Estimated by a model fitted to DFT

P-3m1 HfTe2(0001) on Im-3m Nb(110)
functional: estimated r²SCAN+rVV10
work of separation: 1.53 J/m²

anti-ThCr2Si2-type Gd2BiO2(001)/cubic MgAu(111)
functional: estimated r²SCAN+rVV10
work of separation: 2.04 J/m²